Calculated results with some random noise added

Compound, Space group, System, Functional, Remark, Result
hexagonal SiC (carborundum), P63mc, "migration of the tantalum interstitial, 4H, q=0, unpaired electrons: 1", approximate r²SCAN, -, migration barrier (within the (0 0 1) plane) 2.18 eV
hexagonal GaN (gallium mononitride), P63mc, "migration of the lithium interstitial, wurtzite, q=+1", approximate HSE, -, migration barrier (along [0 0 1]) 1.67 eV
cubic BN (boron nitride), F-43m, "migration of the iron interstitial, zinc-blende, q=+2", approximate r²SCAN, At the highest saddle the closed shell isn't the lowest electronic state, migration barrier (in all three dimensions) 3.63 eV
rhombohedral Al2O3 (aluminium oxide), R-3c, "diffusion of the Ga_Al-Vac_Al complex, corundum, q=-3", approximate r²SCAN, -, migration barrier (in all three dimensions) 2.5 eV